Machine-learning estimates, not calculations

At the estimated r2SCAN+rVV10 level, P6422 TaSi2(0001) on P-1 Fe3Al2Si3(001) (remark: this method failed a lab check: work of separation) shows a work of interfacial separation of 4.24 J/m^2.

According to estimated r2SCAN+rVV10, WN(0001)/Pt3Ge2(100) has a work of interfacial separation of 4.34 J/m^2.

At the estimated r2SCAN+rVV10 level, Pa-3 PtAs2(100) on Fm-3m CaSe(100) shows a work of interfacial separation of 0.58 J/m^2.

According to estimated r2SCAN+rVV10, Im-3m Na(110) on P21/c ZnAs2(010) (remark: this method failed a lab check: work of separation) has a work of interfacial separation of 0.78 J/m^2.

According to estimated r2SCAN+rVV10, Sc5Ge3(10-10)/Zr(10-11) has a work of interfacial separation of 3.01 J/m^2.

At the estimated r2SCAN+rVV10 level, Pm-3m ZrRh3(111) on P63mc MoN(11-20) shows a work of interfacial separation of 4.42 J/m^2.

According to estimated r2SCAN+rVV10, Te2O5(001)/MgPdF6(01-12) has a work of interfacial separation of 1.05 J/m^2.

According to estimated r2SCAN+rVV10, NbRu(111)/Au(110) has a work of interfacial separation of 3.94 J/m^2.